Surrogate-model predictions

Within surrogate HSE06, a nearest-neighbor pair of Zr in place of one Al atom and C in place of one O atom in θ-Al2O3 is found to have a reaction energy gain for C_O(-2) + Zr_Al(+1) → C_O–Zr_Al(-1) of 2.17 eV.

The Hf_Mg-V_O complex in MgO [Fm-3m] was studied in ML-predicted HSE06 (remark: shallow levels aren't counted), where its +1/0 charge-state transition energy above the VBM equals 5.51 eV.